Surrogate-model predictions

tetragonal Ga2AsP (112) [zincblende (110)] covered by orthorhombic PtSi (101); ML-r2SCAN+rVV10 (remark: this method failed a lab check: work of separation); work of interfacial separation: 1.51 J m-2